The following values are all machine-learning estimates of the named functional's results, rather than calculations or measurements. Some random noise has been added.

With exchange and correlation described by ML-estimated hybrid DFT (HSE06), the binding energy (neutral pair from neutral constituents, energy released on pairing) for the Cu interstitial neighboring P at a substitutional site in diamond cubic Si is 0.3 eV.
According to ML-estimated hybrid DFT (HSE06), the pairing energy (neutral pair from neutral constituents, positive = bound) for interstitial Al next to interstitial W in zinc-blende SiGe (F-43m, an ordered alloy) equals 0.9 eV.
Property: binding energy (positive if they attract) (between neutral defects); system: substitutional O paired with a Pd interstitial defect in diamond cubic Si; ML-estimated hybrid DFT (HSE06) value: about 2.0 eV.
Applied to Zr incorporated on the Si sublattice complexed with the Cr interstitial (Zr_Si–Cr_i) in zinc blende Si0.5Ge0.5 (F-43m, ordered alloy), ML-estimated hybrid DFT (HSE06) gives the binding energy (positive if they attract) (between neutral defects) as 1.1 eV.
We report the ML-estimated hybrid DFT (HSE06) interstitial trapping energy (energy before capture minus energy after, neutral charge states throughout) for the defect in Si made by adding one cobalt atom in an interstitial position to a cluster of two B substituted next to a vacancy as 3.6 eV.
For a system consisting of an extra tungsten atom between lattice sites attached to the vacancy-centred Be4V cluster in Si, the ML-estimated hybrid DFT (HSE06) interstitial trapping energy (energy before capture minus energy after, neutral charge states throughout) is about 2.8 eV.
Based on ML-estimated hybrid DFT (HSE06), the binding energy (positive if they attract) (between neutral defects) for an Y–Ru defect pair (Y_Ge–Ru_i) in zinc blende Si0.5Ge0.5 (ordered alloy structure) is estimated at about 2.7 eV.
For a nearest-neighbor Bi_Si–Co_i pair in Si, the ML-estimated hybrid DFT (HSE06) pairing energy for neutral defects (> 0 is attractive) is about 0.09 eV.
[ML-estimated hybrid DFT (HSE06)] The E_bind (neutral pair from neutral constituents, energy cost of separating the pair) for an Ag_{i}-W_{i} pair in Ge (germanium) is 0.0 eV.
Q: What is the ML-estimated hybrid DFT (HSE06) attachment energy (one extra neutral interstitial joining a neutral cluster, positive if bound) for an extra scandium atom between lattice sites bound to the Bi4V cluster in elemental silicon-I? A: 0.8 eV.
The entry for Sb on Si's site next to W on Si's site in diamond cubic Si (Fd-3m) records the ML-estimated hybrid DFT (HSE06) Eb (neutral pair from neutral constituents, energy released on pairing) as 1.2 eV.
Using ML-estimated hybrid DFT (HSE06), we find that the binding energy of the complex for neutral defects (energy released on pairing) for Hf on Si's site next to interstitial Al in zinc-blende SiGe (F-43m, an ordered alloy) is about 2.66 eV.
Density functional theory with ML-estimated hybrid DFT (HSE06) puts the incremental binding energy (separate cluster and interstitial minus the combined complex, all neutral) for an extra sulfur atom between lattice sites bound to a complex of one vacancy and two Zn on adjoining lattice sites in diamond cubic Si (Fd-3m) at 5.4 eV.
For a system consisting of Ga(Ge)–Fe(i) in zincblende Si0.5Ge0.5 (F-43m, cubic, an ordered alloy), the ML-estimated hybrid DFT (HSE06) complex binding energy for neutral pair from neutral constituents (positive if bound) is 1.3 eV.
For the attachment energy (one extra neutral interstitial joining a neutral cluster, positive if bound) of a cluster of four Zn substituted next to a vacancy in silicon after capturing chlorine at an interstitial site, ML-estimated hybrid DFT (HSE06) yields 5.21 eV.
